ML estimates for possibly hypothetical materials:

crystal, space group, method, result
orthorhombic FeFrF₄, Pmma, ML-r²SCAN+U, hole density of states mass 9.3 m_e
tetragonal ZnPt₅W, P4/mmm, ML-r2SCAN, reflectance (450 nm) 64.1 %
tetragonal ZrTi₂N, P4mm, ML-r2SCAN, zero point energy 52.7 meV/atom
face-centered cubic Au(100) with a hexagonal Nb₂AlC(0001) overlayer, -, ML-r²SCAN+rVV10, contact potential -0.28 eV